Surrogate-model predictions

surrogate HSE06 gives Na on In's site next to O on P's site in zinc-blende InP (space group F-43m) (remark: shallow levels aren't counted) a transition level above valence band (0/-1) of 0.13 eV.
ML-estimated HSE06 gives Li on the Al sublattice in the first coordination shell of Hf at a site normally held by Al in alpha-Al2O3 (space group R-3c) (remark: shallow levels aren't counted) a ε(+1/0) − E_V of 0.86 eV.